Estimates for ideal, clean interfaces

| Compound | Functional | Remark | Work of separation [J m⁻²] |
|---|---|---|---|
| Pm-3m HoTl(111) on Fd-3m LaMg2(111) | ML-estimated r2SCAN+rVV10 | - | 1.88 |
| Fm-3m Al (100)/Pm-3m Sr3SnO (110) stack | ML-estimated r2SCAN+rVV10 | - | 1 |
| Fm-3m Ni (100)/Fm-3m YH2 (111) stack | ML-estimated r2SCAN+rVV10 | - | 2.73 |
| Pnma ZrPtGe(100) on I41/amd TiO2(112) | ML-estimated r2SCAN+rVV10 | this method failed a lab check: work of separation | 2.43 |
| P-3m1 Rb2PtC2 (10-10)/P21/m HfSe3 (001) stack | ML-estimated r2SCAN+rVV10 | - | 0.37 |
| Fm-3m Cu(110) on Pnna GeAsSe(001) | ML-estimated r2SCAN+rVV10 | this method failed a lab check: work of separation | 1.07 |
| P-6m2 WN(10-10) on Fm-3m ErSb(100) | ML-estimated r2SCAN+rVV10 | - | 1.19 |
| I4/mcm Co2B (101)/Pm-3m NiAl (110) stack | ML-estimated r2SCAN+rVV10 | - | 4.06 |
| P6/mmm BaAg5 (10-10)/Pnma Ir3Si4 (100) stack | ML-estimated r2SCAN+rVV10 | - | 2.03 |
| R-3m Bi (0001)/I4/mmm Cs2HgO2 (101) stack | ML-estimated r2SCAN+rVV10 | this method failed a lab check: work of separation | 0.22 |
| Ccce AuSn4 (001)/P6/mmm SrAg5 (0001) stack | ML-estimated r2SCAN+rVV10 | - | 1.46 |
| R-3c IrF3 (10-14)/P2/c ScNbO4 (110) stack | ML-estimated r2SCAN+rVV10 | - | 2.39 |
| C2/m Al2O3 (100)/Pnma SrHfO3 (010) stack | ML-estimated r2SCAN+rVV10 | - | 2.14 |
| Fd-3m LuIr2 (100)/Pm-3m LaMg (100) stack | ML-estimated r2SCAN+rVV10 | - | 3.27 |
| P-6m2 NbN (10-11)/C2/c ZrMo2O8 (001) stack | ML-estimated r2SCAN+rVV10 | this method failed a lab check: work of separation | 3.17 |
| Fm-3m NdSe (100)/Fm-3m Cu (111) stack | ML-estimated r2SCAN+rVV10 | - | 1.68 |
| Fm-3m Ni (111)/P-3m1 La2O2Se (0001) stack | ML-estimated r2SCAN+rVV10 | this method failed a lab check: work of separation | 1.33 |
| Pm-3m VIr3 (110)/R-3m La2GeI2 (0001) stack | ML-estimated r2SCAN+rVV10 | this method failed a lab check: work of separation | 0.9 |
| P-3m1 Zr5Te6 (11-20)/Cmmm CdUO4 (010) stack | ML-estimated r2SCAN+rVV10 | this method failed a lab check: work of separation | 1.91 |
| Pnma Ca2SiO4 (010)/R-3m LiCoO2 (0001) stack | ML-estimated r2SCAN+rVV10 | - | 1.63 |
| P63/mmc AlTi4N3 (0001)/Pm-3m KMnF3 (111) stack | ML-estimated r2SCAN+rVV10 | this method failed a lab check: work of separation | 2.48 |
| Pm-3n V3Sb (100)/F-43m ZnS (100) stack | ML-estimated r2SCAN+rVV10 | this method failed a lab check: work of separation | 2.36 |
| P4/nmm CaHI (001)/F-43m GaN (110) stack | ML-estimated r2SCAN+rVV10 | - | 0.28 |
| P4/mmm PdHg (101)/P4/mbm Mo3B2 (100) stack | ML-estimated r2SCAN+rVV10 | - | 2.97 |